Machine-learning estimates, not calculations

crystal	theory	remark	work of separation [J/m²]
ScAs(100) with a MgCu2(100) overlayer	ML-r²SCAN+rVV10	-	1.62
tetragonal GeO2(101) with a CaMg2As2(0001) overlayer	ML-r²SCAN+rVV10	-	1.05
P4/nmm NaMgAs(001) on F-43m NbRuSb(100)	ML-r²SCAN+rVV10	-	1.11
RuO2(110) with a NdMg2(100) overlayer	ML-r²SCAN+rVV10	-	4.8
Pb(111) with a TaSb2(20-1) overlayer	ML-r²SCAN+rVV10	-	1.02
C2/m TaSb2(001) on P21/m Pt6Si5(001)	ML-r²SCAN+rVV10	-	3.13
P4132 Mo3Al2C(110) on Pnma ScAlO3(100)	ML-r²SCAN+rVV10	this method failed a lab check: work of separation	1.98
Fm-3m Co2FeAl(110) on P-62m Pd2Ge(10-10)	ML-r²SCAN+rVV10	-	3.41